# Surrogate-model predictions for materials that may not exist (not simulated directly)

At the ML-r2SCAN+rVV10 level, a-(TiO2)0.907(Nb2O5)0.093 (remark: a learned potential made the glass) shows an elastic modulus of 114 GPa.
At the ML-r²SCAN level, a neutral Ir vacancy (V_Ir) in La2Ir2Te (P63/mmc, No. 194) (Ir-rich limit) shows an E_form of 1.27 eV.
At the ML-r2SCAN+rVV10 with HSE06 band edges level, Imm2 Cu2SnTe3(010) on R-3m Bi2Te2Se(0001) (remark: this method failed a lab check) shows an n-type Schottky barrier height of -0.51 eV.
At the ML-r²SCAN level, the (001) surface plane of Na3Mo7N12 (C2/m, No. 12) shows an E_vac − EF of 2.22 eV.
According to ML-r²SCAN, W3Cu on ZrO2 (remark: a learned potential made the glass) has an unrelaxed Wad of 2.52 J m-2.
At the ML-r²SCAN level, amorphous W59Ni18Si6B17 alloy (at.%) (remark: a learned potential made the glass; the modulus is about 15% above a fully relaxed glass's) shows an elastic modulus of 237 GPa.
According to ML-HSE06, Si substituting for N (Si_N) in ordered In0.125Ga0.875N (Cm, No. 8) (remark: further charges may be stable) has a transition level ε(0/-) measured from the VBM of 1.81 eV.
According to ML-r2SCAN+rVV10, a-(SnO2)0.374(In2O3)0.17(SiO2)0.339(HfO2)0.117 (remark: a learned potential made the glass) has an elastic modulus of 102 GPa.
According to ML-r2SCAN+rVV10, BiIn3Te6 (R-3m, No. 166) has an estimated energy band gap of 0.00 eV.
At the ML-r²SCAN level, ScZrFe2GeSi (Pmma, No. 51) shows an elastic shear modulus of 74 GPa.
According to ML-r2SCAN+rVV10 with HSE06 band edges, Pnma SnS(100) on I41/amd Mg2NF(101) has a valence band discontinuity ΔEv (positive if higher in SnS) of 0.96 eV.
According to ML-r²SCAN, largely disordered Be3Tc on ZrO2 (remark: a learned potential made the glass) has an unrelaxed Wad of 3.52 J m-2.